Estimates for ideal, clean interfaces

- film of Ni(111) on Ag3Sn(001): ML-predicted r2SCAN+rVV10 work of separation 2.62 J/m²
- film of Ba2Nb5O9(001) on PdCoO2(01-15): ML-predicted r2SCAN+rVV10 work of separation 2.17 J/m²
- R-3c AlF3(10-11) on Cmc21 Si2N2O(100): ML-predicted r2SCAN+rVV10 work of separation 2.55 J/m²
- film of Ta2Te3(20-1) on CuAlTe2(110): ML-predicted r2SCAN+rVV10 (remark: this method failed a lab check: work of separation) work of separation 0.2 J/m²